* InGaSb (In fraction 0.1875)/AlAsSb (Sb fraction 0.625) interface on a (110) InP substrate: ML-HSE06 + SOC (remark: this method failed a lab check) hole barrier from the first layer into the second 0.9 eV
* ZnCdSe (Zn fraction 0.4375)/Cd0.875Mg0.125S0.875Se0.125 interface on a (001) InP substrate: ML-HSE06 + SOC (remark: this method failed a lab check) hole barrier from the first layer into the second 0.6 eV
* AlGaN (Al fraction 0.9375)/InAlN (In fraction 0.25) interface on a (0001) In0.1875Ga0.8125N substrate: ML-HSE06 + SOC (remark: this method failed a lab check) hole barrier from the first layer into the second -0.1 eV
* GaAs/GaAsSb (Sb fraction 0.6875) interface on a (001) GaAs substrate: ML-HSE06 + SOC (remark: this method failed a lab check) hole barrier from the first layer into the second -0.9 eV